Calculated results with some random noise added

When a complex of carbon on the gallium site and calcium replacing a gallium atom in wurtzite GaN is calculated with approximate HSE06, the neutral complex dissociation energy is 4.38 eV.